Approximate values from a learned model for known or invented materials (not first-principles results).

With ML-r2SCAN with HSE06 band edges, we obtain for a CuSe2/Ge(001) Schottky contact (remark: this method failed a lab check) a barrier height Φ_Bn of 0.40 eV.

With ML-r2SCAN+rVV10, we obtain for Zr3P (space group #221) a bulk modulus B_0 of 128 GPa.

Calculations on BiB2Se6(013) surface (space group #13) (from the bulk band edges) with ML-r²SCAN yield an ionisation energy of 5.46 eV.

With ML-r2SCAN with HSE06 band edges, we obtain for an O vacancy defect in K2Te3O7 (space group #2) (remark: further charges may be stable) an acceptor level (0/-1) above E_v of 3.44 eV.

Calculations on amorphous Zn31B49Te20 with ML-r²SCAN (remark: a learned potential made the glass) yield a formation energy per atom of -0.01 eV/atom.

Calculations on Mg9In8Sn7Au8 (space group #47) with ML-r²SCAN yield an E_f of -0.30 eV/atom.

With ML-r2SCAN+rVV10 with HSE06 band edges, we obtain for K on Ba's site in BaLaAuSeS2 (space group Cmcm) (remark: further charges may be stable) an acceptor level (0/-1) above E_v of 0.08 eV.

With ML-r²SCAN, we obtain for NiRu3As4 (space group Pmmn) a predicted bandgap of 0.00 eV.